According to ML-r²SCAN+rVV10, the orthorhombic NiGe(101)/cubic CdTe(110) interface (remark: this method failed a lab check) has a W_sep of 1.16 J/m².

According to ML-r²SCAN+rVV10 with HSE06 band edges, a Zn(0001) coating on CaCO3(10−14) has a Φ_Bn of 3.49 eV.

According to ML-r²SCAN+rVV10, a neutral S vacancy (V(S)) in Y3LuS6 (P21/m, #11) (S-rich) has an E_form of 3.71 eV.

According to ML-r2SCAN, YCa14Sr(013) (Amm2, #38) has an E_ad of C using r²SCAN of 2.07 eV.

According to an ML model of a dielectric-dependent hybrid + SOC, the BaHf0.75Ti0.25O3–LaLu0.75Y0.25O3 heterointerface, (001) orientation, at the in-plane lattice constant of LaScO3 (remark: this method failed a lab check) has a hole barrier from BaHf0.75Ti0.25O3 into LaLu0.75Y0.25O3 of -0.59 eV.

At the ML-r2SCAN level, the Nb impurity in Ni at T = 450 K shows a free energy of solute segregation to grain boundaries of -0.62 eV.

According to ML-r2SCAN, the (012) surface of CsK4Rb3ZrTi3O12 (Pmm2) has a surface formation energy of 0.56 J/m².

At the ML-r2SCAN level, NbMg3N3F(11-20) (R3m, #160) shows a surface formation energy of 1.46 J/m².

According to ML-r2SCAN, a dilute Cu impurity in fcc Pd has a solution energy relative to the elemental solute of -0.19 eV.

At the ML-r²SCAN+rVV10 level, SnCd2Cs2Te4 (P-4, #81) shows a B_0 of 19.7 GPa.

According to ML-HSE06 + SOC, the ZnSSe (Se content 75%)–InAlP (In content 56.25%) heterointerface, (001) orientation, at the in-plane lattice constant of GaAs (remark: this method failed a lab check) has an electron barrier from ZnS0.25Se0.75 into In0.5625Al0.4375P of 0.13 eV.

At the ML-r2SCAN level, Hf8C2N3 (C2/m, #12) shows an intrinsic resistivity at 300 K of 54 μΩ-cm.

According to ML-HSE06, H in an interstitial position (H(i)) in SnCdCu2TeSe3 (Cm, #8) (remark: further charges may be stable) has a charge-state transition level (+/0) referenced to the VBM of 0.60 eV.

At the ML-r2SCAN level, the Al2O3/crystalline Ca interface (remark: a learned potential made the glass) shows a work per unit area to separate the interface without relaxation of 3.02 J/m².

According to ML-r²SCAN+rVV10, H32C24N4O5 (P1) has an electron effective mass m* of 11.4 m_e.

At the ML-r²SCAN with HSE06 band edges level, a C-for-O substitution (C(O)) in AlCuO2 (P63/mmc, #194) (in the growth that favours it most) (remark: further charges may be stable) shows a defect formation energy with E_F halfway between the VBM and CBM of 7.21 eV.

According to ML-PBEsol, Pd2RbP4 (I4/mmm, #139) has an estimated band gap of 0.00 eV.

According to ML-r2SCAN, ordered K0.5Na0.5Cl(20-25) (R-3m, #166) has an ionization energy of 6.46 eV.

According to ML-r2SCAN, LaYCo3 (Cmcm) has a modulus of elasticity in shear of 28.2 GPa.

At the ML-r2SCAN level, (Ga,Li)O_x-inserted amorphous SiO2/HfO2 (inserted cations: 50% Ga, 50% Li) (remark: a learned potential made the glass; this method failed a lab check; the HfO2 is largely crystalline) shows a V_t shift of -0.529 V.

According to ML-r²SCAN+rVV10, amorphous lanthanum yttrium niobium aluminum oxide (La0.38Y0.26Nb0.19Al0.17O1.69) (remark: a learned potential made the glass) has a Young modulus of 94 GPa.

At the ML-r²SCAN+U level, LaFe2F9(0001) (P-3m1, #164) (from the bulk band edges) shows an ionization energy of 10.64 eV.

According to ML-HSE06, RbHPO3F (P21/c, #14) has an estimated band gap of 7.22 eV.

At the ML-PBEsol + SOC level, PtCo2Sc (Pmmn, #59) shows an intrinsic resistivity at 300 K of 30.3 μΩ-cm.

According to ML-HSE06, C14H32B2MnO18 (P-1, #2) has an estimated band gap of 3.85 eV.

At the ML-r2SCAN level, In2Zr2KNO3 (Pm, #6) shows an intrinsic resistivity at 300 K of 28.5 μΩ-cm.

At the ML-r²SCAN+rVV10 level, C12H9Br2O4P(010) (Pc, #7) (from the bulk band edges) shows an ionization energy of 6.01 eV.

According to ML-HSE06 + SOC, the GaN–CdZnO (Cd content 18.75%) heterointerface, (0001) orientation, at the in-plane lattice constant of Al0.1875Ga0.8125N (remark: this method failed a lab check) has a hole barrier from GaN into Cd0.1875Zn0.8125O of -0.20 eV.

At the ML-r²SCAN with HSE06 band edges level, HfRh on diamond(001) (remark: this method failed a lab check) shows a Φ_Bn of 4.21 eV.

At the ML-r2SCAN level, Mg2AuIn (P4/mmm) shows an intrinsic resistivity at 300 K of 8.0 μΩ-cm.

At the ML-r²SCAN+rVV10 with HSE06 band edges level, a Cu-for-Zn substitution (Cu(Zn)) in cubic ZnTe (in the growth that favours it most) (remark: further charges may be stable) shows a defect formation energy with E_F halfway between the VBM and CBM of -0.25 eV.

According to ML-r²SCAN+rVV10, ScBiBa3S6 (R-3c, #167) (at 300 K) has a lattice thermal conductivity κ_pure of isotopically pure material of 1.68 W m-1 K-1.